# Surrogate-model predictions for possibly hypothetical materials

Q: What does ML-r2SCAN with HSE06 band edges give for the point defect V(Ba) in BaMnSe2 [Pnma] (remark: further charges may be stable)?
A: The trap level Et − Ev (0/-1) is 0.5 eV.

Task: estimate the ML-r2SCAN with HSE06 band edges result for the point defect Li(Sr) in scheelite-type SrZnF4 (remark: further charges may be stable).
Answer: trap level Et − Ev (0/-1) 2.1 eV

Q: What does ML-r2SCAN with HSE06 band edges give for Ni on Zn's site in MgZn7O8 [P3m1] (remark: further charges may be stable)?
A: The trap level Et − Ev (0/-1) is 3.3 eV.

Task: estimate the ML-r2SCAN+rVV10 with HSE06 band edges result for the point defect V(La) in La3ScS6 [R-3] (remark: further charges may be stable).
Answer: trap level Et − Ev (0/-1) 1.0 eV

Task: estimate the ML-r2SCAN with HSE06 band edges result for the point defect V(Ga) in Ga3AlN4 [P-43m] (remark: further charges may be stable).
Answer: trap level Et − Ev (0/-1) 1.7 eV

Q: What does ML-DD-RSH-CAM give for the point defect K(Na) in KNa2CuO2 [I4mm] (remark: further charges may be stable)?
A: The trap level Et − Ev (0/-1) is 4.4 eV.

Q: What does ML-DFT-HSE06 give for the point defect Ir(S) in Ag2InGaS4 [I-4] (remark: further charges may be stable)?
A: The trap level Et − Ev (0/-1) is 1.2 eV.

Q: What does ML-DD-RSH-CAM give for the point defect V(Zr) in wadeite-type Rb2ZrSi3O9 (remark: further charges may be stable)?
A: The trap level Et − Ev (0/-1) is 3.5 eV.

Q: What does ML-r2SCAN+rVV10 with HSE06 band edges give for Se vacancy in Ga2NiSe3O [Cmc21] (remark: further charges may be stable)?
A: The trap level Et − Ev (0/-1) is 1.4 eV.

Task: estimate the ML-r2SCAN with HSE06 band edges result for the point defect Mg(Al) in Al2S3 [I41/amd] (remark: further charges may be stable).
Answer: trap level Et − Ev (0/-1) 0.5 eV

Task: estimate the ML-DD-RSH-CAM result for Mn on In's site in AgIn2AsS2 [I-4m2] (remark: further charges may be stable).
Answer: trap level Et − Ev (0/-1) 0.3 eV

Q: What does ML-DFT-HSE06 give for the point defect N(S) in Cu2GaAlSe2S2 [C2] (remark: further charges may be stable)?
A: The trap level Et − Ev (0/-1) is 0.4 eV.

Q: What does ML-DFT-HSE06 give for the point defect C(O) in Ge(SeO3)2 [P21/c] (remark: further charges may be stable)?
A: The trap level Et − Ev (0/-1) is 3.9 eV.

Q: What does ML-DFT-HSE06 give for the point defect Mg(Cd) in MgCdZn2Se4 [I-42m] (remark: further charges may be stable)?
A: The trap level Et − Ev (0/-1) is 2.9 eV.

Task: estimate the ML-DFT-HSE06 result for the point defect V(Se) in RbYW2Se7S [P-1] (remark: further charges may be stable).
Answer: trap level Et − Ev (0/-1) 1.7 eV

Q: What does ML-DFT-HSE06 give for Al on Ag's site in Al3Ga2Ag3Te6S2 [Pmmn] (remark: further charges may be stable)?
A: The trap level Et − Ev (0/-1) is 1.4 eV.